Machine-learning estimates, not calculations

When YRh2(100) [Fd-3m] with a ZrB12(100) [Fm-3m] overlayer is calculated with surrogate r2SCAN+rVV10, the work of separation W_sep is 4.19 J/m^2.